# Properties predicted by machine learning (not calculations)

| crystal | symmetry | case | theory | remark | result |
|---|---|---|---|---|---|
| Ba4BiInO8 | Cmmm | - | ML-r²SCAN | - | m$_e$* 0.5 m0 |
| Hg$_{0.375}$Zn$_{0.5}$Cd$_{0.125}$Te/Mg$_{0.5}$Hg$_{0.5}$Te heterostructure, (001) orientation, at the in-plane lattice constant of CdTe | - | - | ML-HSE06 + spin-orbit coupling | this method failed a lab check | hole barrier from the first layer into the second layer 0.3 eV |
| amorphous Sb41B36Sn23 oxide | - | - | ML-r²SCAN | a learned potential made the glass | DC dielectric constant 11 |
| barytocalcite Ba$_{0.5}$Ca$_{0.5}$CO$_3$ | - | La at the Ca position, in the growth regime where the defect forms most readily | ML-r2SCAN with HSE06 band edges | further charges may be stable | formation energy with the Fermi level at midgap 0.8 eV |